Output of a DFT surrogate for real and hypothetical materials (not simulated directly)

Crystal  Symmetry  Method  Predicted band gap [eV]
Na3CrH8  I-42m  ML-HSE06  3.63
CsTlCaO3  C2/c  ML-HSE06  2.68